Estimated by a model fitted to DFT

{"compound": "InSe(0001) [P63/mmc]/orthorhombic TaVO5(100) interface", "method": "estimated r²SCAN+rVV10", "work of separation [J/m²]": 0.1}
{"compound": "Pm-3n Nb3Ge(110) on R-3c Al2O3(01-12)", "method": "estimated r²SCAN+rVV10", "remark": "this method failed a lab check: work of separation", "work of separation [J/m²]": 2.1}
{"compound": "B2 TiRe(100)/trigonal Ti3O(0001) interface", "method": "estimated r²SCAN+rVV10", "work of separation [J/m²]": 5.8}